Estimated by a model fitted to DFT

At the surrogate HSE06 level, an interstitial Ni atom and the Zr_Al substitutional defect on neighbouring sites in zinc-blende AlAs (F-43m) shows a binding energy for E_F pinned at the valence band's top of -0.45 eV.
At the surrogate HSE06 level, a single Be interstitial and the S_N substitutional defect on neighbouring sites in wurtzite GaN shows a binding energy of the neutral pair of -0.38 eV.
According to ML-estimated r2SCAN, Ge_Be–V_Be pair in charge state -2 in wurtzite BeO has an activation energy for migration of 2.42 eV.
At the ML-HSE06 level, a complex of the Li interstitial and the B-on-Si substitution at nearest-neighbour separation in 4H-SiC shows a neutral-state association energy of 4.13 eV.
According to estimated HSE06, the B_Ge-Se_O complex in rutile GeO2 has an association energy for B_Ge(-1) + Se_O(0) → B_Ge–Se_O(-1) of 0.88 eV.
According to surrogate HSE06, a single Ni interstitial with the Ba_Zr substitutional defect as its nearest neighbour in monoclinic ZrO2 has a binding energy (attraction positive) for Ba_Zr(-2) + Ni_i(+1) → Ba_Zr–Ni_i(-1) of 0.8 eV.
At the estimated HSE06 level, a complex of In substituting for Zn and P substituting for Zn in wurtzite ZnO shows a defect-pair binding energy for In_Zn(+1) + P_Zn(+3) → In_Zn–P_Zn(+4) of -1.26 eV.
At the estimated HSE06 level, Ni on La's site next to interstitial H in hexagonal La2O3 (remark: shallow levels aren't counted) shows a transition level above valence band (+2/+1) of 0.76 eV.
At the ML-HSE06 level, Ti substituting for Zr beside substitutional La on the Zr sublattice in Hf0.5Zr0.5O2 in hafnia's polar orthorhombic form, with Hf and Zr in alternate (001) planes (remark: shallow levels aren't counted) shows a thermodynamic 0/-1 level above the valence band of 0.85 eV.
According to surrogate HSE06, an extra N atom between lattice sites immediately neighbouring the Cu_i defect in bixbyite Sc2O3 has a defect-pair binding energy for Cu_i(+1) + N_i(-1) → Cu_i–N_i(0) of 0.95 eV.
At the ML-estimated HSE06 level, As on O's site next to interstitial Li in α-quartz SiO2 (remark: shallow levels aren't counted) shows a ε(+1/0) referenced to the valence band edge of 2.72 eV.
At the ML-estimated HSE06 level, vacancy-assisted Lu on Hf sites (with V_Hf) with charge -5 in HfO2 (polar orthorhombic) shows a kinetic barrier to long-range diffusion of 2.9 eV.
At the estimated HSE06 level, the As_O-Mg_In pair in bixbyite In2O3 shows an energy gain upon As_O(+1) + Mg_In(-1) → As_O–Mg_In(0) of 0.99 eV.
According to surrogate HSE06, the nearest-neighbour pair of the Nb-on-Ga substitution and one In atom in place of a host Ga atom in zinc-blende GaP (F-43m) has a binding energy of the +2 complex of 0.04 eV.
According to ML-HSE06, Ca on Al's site next to In on La's site in rhombohedral LaAlO3 (R-3c) has a fixed-charge binding energy (q = 0) of 0.59 eV.
According to surrogate r2SCAN, Se_int in the +1 charge state in InGaAs2 (P-4m2) (ordered zinc-blende) has a migration energy of 0.83 eV.
According to ML-HSE06, diffusing La interstitials in charge state +1 in zinc-blende BAs has a migration barrier of 1.93 eV.
At the ML-estimated HSE06 level, oxygen replacing an antimony atom beside an arsenic atom occupying an antimony site in zinc-blende GaSb shows a binding energy (attraction positive) for As_Sb(0) + O_Sb(+1) → As_Sb–O_Sb(+1) of 0.1 eV.
According to ML-estimated HSE06, a P_Si substitution paired with a K_i interstitial in silicon has a pair binding energy at total charge 0 of 0.08 eV.
According to ML-estimated r2SCAN, Si interstitial carrying total charge +2 in LiTaO3 (R3c) (rhombohedral) has a rate-limiting migration barrier of 1.48 eV.
At the estimated HSE06 level, the Be_W-W_S pair in tungstenite (WS2) (P63/mmc) (remark: shallow levels aren't counted) shows a 0/-1 level, VBM-referenced of 0.5 eV.
At the surrogate HSE06 level, Si(i)^+4 in rhombohedral YOF shows a migration barrier of 2.23 eV.
At the estimated HSE06 level, F on O's site next to interstitial Cu in α-Al2O3 shows a binding energy for F_O(+1) + Cu_i(+1) → F_O–Cu_i(+2) of -0.23 eV.
At the ML-HSE06 level, the La_Ga-Sc_Ga pair in zinc-blende GaAs shows a binding energy of the 0 complex of 0.01 eV.
According to surrogate HSE06, a complex of arsenic replacing a carbon atom and a nitrogen atom at an interstitial site in diamond has a binding energy (positive if they attract) (As_C(+1) + N_i(-1) → As_C–N_i(0)) of 1.54 eV.
At the surrogate HSE06 level, the La_In-Ni_i pair in zinc-blende InP shows a binding energy of the complex formed via La_In(0) + Ni_i(+1) → La_In–Ni_i(+1) of 0.16 eV.
According to ML-predicted r2SCAN, vacancy-assisted Re on Zn sites (with V_Zn) in the -2 charge state in ZnTe (zinc-blende) has a migration energy of 1.7 eV.
According to ML-estimated HSE06, the first-neighbour pair formed by a single Sc atom replacing Mg and Ba substituting for Mg in MgO (Fm-3m) (remark: shallow levels aren't counted) has a ε(+2/+1) above the valence band maximum of 0.26 eV.
According to ML-r2SCAN, diffusing Re interstitials in the +3 charge state in Ga2O3 (β-phase) has a rate-limiting migration barrier of 1.53 eV.
According to estimated r2SCAN, Sc(i)^+3 in MoS2 (bulk 2H) has a migration barrier of 1.32 eV.
According to ML-estimated HSE06, the F_i-Li_i pair in rutile SnO2 has an energy released by the reaction F_i(0) + Li_i(+1) → F_i–Li_i(+1) of 0.35 eV.
At the ML-predicted HSE06 level, C on B's site next to F on N's site in hexagonal BN (remark: shallow levels aren't counted) shows a 0/-1 level, VBM-referenced of 3.77 eV.